Within ML-DFT-r2SCAN, MoP on 6H-SiC(0001) is found to have an areal energy density of the interface of 1.76 J/m^2.